Machine-learning estimates, not calculations

Compound, Case, Method, Remark, E(+1/0) − E_VBM [eV]
α-quartz SiO2, nearest-neighbor pair of a Cr atom at an interstitial site and a S atom occupying an O site, surrogate HSE06, shallow levels aren't counted, 4.66